Surrogate-model predictions for possibly hypothetical materials (not calculations)

We ran ML-r2SCAN meta-GGA on Ag₅PuO₆ in C2/m, no. 12 (at a temperature of 300 K) and found that its isotopically pure lattice thermal conductivity is 1.3 W/mK. When amorphous Sr58Hf35Y7 oxynitride with 7% N is calculated with ML-r²SCAN+rVV10 (remark: a learned potential made the glass), the material density is 6.1 g cm⁻³. When the AuSn/gallium nitride (0001) contact is calculated with ML-r²SCAN with HSE06 band edges (remark: this method failed a lab check), the φBn is 1.0 eV. When O-site S in Ba₂LaSbO₆ in Fm-3m, no. 225 is calculated with ML-HSE06 hybrid DFT (remark: further charges may be stable), the charge-state transition level (+1/0) referenced to the VBM is 1.2 eV. We ran ML-r²SCAN+U on Hf6W2Se9S9 in Fmm2 and found that its predicted energy band gap is 0.7 eV. We ran ML-r²SCAN+rVV10 on one silver and one gallium atom with their lattice sites swapped in Ag₄Ga in I4/m, no. 87 (charge: 0) and found that its total energy change on exchanging the positions of two nearby atoms is 0.1 eV. When Er5Si3 on GaP(110) is calculated with ML-r²SCAN with HSE06 band edges (remark: this method failed a lab check; 4f levels left out), the φBn is 1.0 eV. When C₁₂F₈N₆ in P2₁/c, no. 14 is calculated with ML-r²SCAN+rVV10, the effective hole mass is 6 m₀. When amorphous MgGaSbSe (atomic ratio Mg:Ga:Sb:Se = 37:34:6:23) is calculated with ML-r²SCAN+rVV10 (remark: a learned potential made the glass), the material density is 4.2 g cm⁻³. We ran an ML model of the study of a defect (r²SCAN+rVV10, against HSE06's band edges) on a Mg interstitial in SrNdSbS₄ in Pnma, no. 62 (remark: further charges may be stable) and found that its formation energy of the defect with the Fermi level at mid-gap, under growth conditions that favour it is 1.9 eV. When Be migration by the interstitial mechanism in BeS in F-43m (charge: 2, path: the easiest) is calculated with ML-HSE06 on a learned potential's paths, the barrier height for migration is 0.8 eV. When PoSbOsBr₄Cl in P1, no. 1 is calculated with ML-r²SCAN+rVV10, the effective hole mass is 4 m₀. We ran ML-r2SCAN meta-GGA on PtMo₃C₄ in Cm, no. 8 and found that its electrical resistivity at 300 K is 24 uOhm cm. We ran ML-r2SCAN meta-GGA on LaInSe₃ in P6₃cm, no. 185 and found that its effective hole mass is 1.3 m₀. When cubic RuGe(100)/cubic gallium phosphide (110) is calculated with ML-r²SCAN+rVV10 with HSE06 band edges, the valence band step from the substrate to the film is 0.6 eV. We ran ML-r²SCAN, quasi-harmonic to first order on Ra₂CrPaO₆ in Fm-3m, no. 225 and found that its direction-averaged linear expansion coefficient αL(300 K) computed with the r2SCAN functional is 8 ×10⁻⁶ K⁻¹.